Machine-learning estimates, not calculations

At the estimated r²SCAN+rVV10 level, molybdenum(110)/silicon nitride (10−10) (α-silicon nitride structure) (remark: this method failed its lab check) shows a work of separation of 3.26 J/m². At the estimated r²SCAN+rVV10 level, niobium iron antimonide (110) with a Cu6Sn5(100) overlayer (remark: this method failed a lab check: work of separation) shows a work of separation of 2.31 J/m². According to estimated r²SCAN+rVV10, Ti3AlC(110) with a titanium digermanide (111) overlayer has a work of separation of 4.12 J/m². According to estimated r²SCAN+rVV10, barium stannate (110) with a potassium hydride (110) overlayer has a work of separation of 1.1 J/m². According to estimated r²SCAN+rVV10, CoAl(110) on WO3(001) (monoclinic tungsten trioxide structure) (remark: this method failed a lab check: a work of adhesion's change between two substrates) has a work of separation of 1.26 J/m². At the estimated r²SCAN+rVV10 level, silicon(111) with an osmium(0001) overlayer (remark: this method failed a lab check: work of separation) shows a work of separation of 4.06 J/m². At the estimated r²SCAN+rVV10 level, Fe3Al2Si4(001) with a Pt6Si5(001) overlayer shows a work of separation of 4.21 J/m². According to estimated r²SCAN+rVV10, tantalum oxynitride (11-1) with a palladium monogermanide (011) overlayer (remark: this method failed a lab check: work of separation) has a work of separation of 1.11 J/m². According to estimated r²SCAN+rVV10, ZrIr3(100) with a LaMg(111) overlayer has a work of separation of 3.98 J/m². At the estimated r²SCAN+rVV10 level, KErS2(0001) with a dirhodium phosphide (111) overlayer (remark: this method failed a lab check: work of separation) shows a work of separation of 0.51 J/m². At the estimated r²SCAN+rVV10 level, silicon(110) with a Bi2GeO5(100) overlayer shows a work of separation of 2.24 J/m². According to estimated r²SCAN+rVV10, palladium(111)/Si-terminated ruthenium monosilicide (111) (caesium chloride type) (remark: this method has passed no lab check, and failed one on pairs that react) has a work of separation of 4.29 J/m². At the estimated r²SCAN+rVV10 level, potassium tantalate (110) with a lithium(110) overlayer (remark: this method failed a lab check: work of separation) shows a work of separation of 1.56 J/m². According to estimated r²SCAN+rVV10, indium monoselenide (0001) (P6_3/mmc) with a nickel diantimonide (010) overlayer (remark: this method failed a lab check: work of separation) has a work of separation of 0.26 J/m². According to estimated r²SCAN+rVV10, wurtzite copper(I) iodide (0001)B with a FeNi3(111) overlayer (remark: this method failed a lab check: work of separation) has a work of separation of 1.43 J/m². According to estimated r²SCAN+rVV10, Cu2ZnGeTe4(001) with a BaNb4O6(001) overlayer (remark: this method failed a lab check: work of separation) has a work of separation of 1.29 J/m². According to estimated r²SCAN+rVV10, aluminum antimonide (100) with a barium orthoplumbate (001) overlayer has a work of separation of 1.73 J/m². According to estimated r²SCAN+rVV10, SrZn2P2(0001) with an iridium(111) overlayer (remark: this method failed a lab check: work of separation) has a work of separation of 2.47 J/m². According to estimated r²SCAN+rVV10, ScPt3(111) with an yttrium phosphide (100) overlayer has a work of separation of 2.29 J/m². According to estimated r²SCAN+rVV10, Ti3AlC(111) with a tungsten mononitride (10-10) overlayer has a work of separation of 4.11 J/m². At the estimated r²SCAN+rVV10 level, AlInP2(001) [zincblende (100)] with a molybdenum monocarbide (10-10) overlayer (remark: this method failed a lab check: work of separation) shows a work of separation of 1.5 J/m². According to estimated r²SCAN+rVV10, gadolinium vanadate (100) with a Cu2MgSiS4(010) overlayer has a work of separation of 0.76 J/m². According to estimated r²SCAN+rVV10, R-3m CuCrO2(01-12) on Fm-3m NaCl(100) has a work of separation of 0.43 J/m². According to estimated r²SCAN+rVV10, KNdTe2(10-11) with a LaZn(100) overlayer (remark: this method failed a lab check: work of separation) has a work of separation of 0.81 J/m². At the estimated r²SCAN+rVV10 level, bismuth(0001) with an indium(110) overlayer shows a work of separation of 0.54 J/m². At the estimated r²SCAN+rVV10 level, Fm-3m Al(111) on Fd-3m ScNi2(111) shows a work of separation of 4.43 J/m². At the estimated r²SCAN+rVV10 level, calcium magnesium nitride (10-11) with an iridium oxide (101) overlayer (remark: this method failed a lab check: work of separation) shows a work of separation of 2.2 J/m². According to estimated r²SCAN+rVV10, Al5C3N(0001) with a tantalum trisulfide (10-2) overlayer (remark: this method failed a lab check: work of separation) has a work of separation of 0.37 J/m². According to estimated r²SCAN+rVV10, HfIr3(111) with a CuAu3(111) overlayer has a work of separation of 3.79 J/m². According to estimated r²SCAN+rVV10, titanium ditelluride (0001) with a LiZn(111) overlayer has a work of separation of 0.87 J/m². At the estimated r²SCAN+rVV10 level, rhodium(100) with a ZrNi3(10-11) overlayer shows a work of separation of 5.26 J/m². According to estimated r²SCAN+rVV10, F-43m BN(110) on Fd-3m La2Sn2O7(100) has a work of separation of 1.65 J/m².